Estimates, from a fitted model

# ML-estimated modulus of rigidity [gigapascals]; ML-estimated bulk modulus [GPa]; ML-estimated Debye temperature [K]; ML-estimated formation enthalpy [eV/atom]; ML-estimated thermal conductivity [W/(cm K)]
BaCuSb = 31.4 49 250 -0.75 0.0258
B2 Cd1 O10 Si3 = 64 130 620 -2.78 0.0374
La3 O2 = 28.0 62 220 -2.45 0.142
ErTiV = 30.3 76 230 0.00 0.076